Throughout this document, values are a machine-learned model's estimates of what the named functional would produce, not calculations or measurements. Some random noise has been added.

Turning to the Co-on-C substitution and Y at a site normally held by C side by side in C (Fd-3m), the ML-estimated HSE06 binding energy (drop in energy from two distant neutral defects to one neutral pair) amounts to 2.6 eV.
Modelling Al on the Si sublattice in the first coordination shell of the Ni_Ge substitutional defect in SiGe, ordered as zinc blende (the real alloy is random) with ML-estimated HSE06, one finds that the defect-pair binding energy (all species neutral, positive for attraction) is 0.3 eV.
At the ML-estimated r2SCAN level, the relaxed film-substrate work of separation for the Sb(0001)/fluorite-type SrF2(111) interface after the addition of 1.2e15 S atoms per square centimetre (remark: not checked against measurements) is 0.1 J/m2.
Question: For Sn on a host lattice site at the junction of Ti3Pd5 and Si(110) (remark: an idealized interface), what is the dopant segregation energy in ML-estimated r2SCAN? Answer: -0.30 eV.
ML-estimated HSE06 pair binding energy (energy of the isolated neutral defects minus that of the neutral pair) for the nearest-neighbour configuration of the Y-on-Ga substitution and one Te atom in place of a host O atom in Ga2O3 (C2/m): about -0.63 eV.
For wurtzite AlN with one Zn atom in place of a host Al atom sitting right next to the Na interstitial (remark: all defects neutral), we find the ML-estimated HSE06 pairwise binding energy to be 5.05 eV.
The ML-estimated HSE06 functional places the pair binding energy (neutral charge states, negative if unbound) for the 1NN complex of substitutional Sb with the Cr_Si substitutional defect in silicon at 1.73 eV.
In the ML-estimated HSE06 description of the dopant-decorated vacancy CAsV in Si (remark: all defects neutral), the total cluster binding energy is 2.23 eV.
With ML-estimated HSE06, the pair binding strength (energy by which the neutral pair lies below its separate neutral constituents) for the Cl interstitial directly beside vanadium on the In sublattice in In0.5Ga0.5As, with In and Ga in alternate (001) planes (the real alloy is mostly random) is about 0.8 eV.
The ML-estimated HSE06 prediction for the pair binding strength (energy by which the neutral pair lies below its separate neutral constituents) of an extra Sc atom between lattice sites directly beside Sr substituting for Si in SiGe (F-43m) is about 2.7 eV.
The predicted defect-pair binding energy for the first-neighbour pair formed by Li at an interstitial site and one Na atom in an interstitial position in cuprite Cu2O (remark: all defects neutral), using ML-estimated HSE06, is 1.6 eV.
System: interstitial Na and Ru occupying one Sc site on neighbouring sites in bixbyite Sc2O3; functional: ML-estimated HSE06; pair stabilization energy (energy saved by combining two neutral defects into a neutral complex): 0.8 eV.
We consider the Ag_Ge substitutional defect in the first coordination shell of one Cd atom in place of a host Ge atom in SiGe, ordered as zinc blende (the real alloy is random), for which the ML-estimated HSE06 pairing energy (isolated neutral defects minus neutral pair, positive if bound) is 0.4 eV.
For a system consisting of the Li interstitial at the plane of contact between V3Pt and Si(111) (remark: an idealized interface), the ML-estimated r2SCAN segregation energy per dopant atom is -0.2 eV.
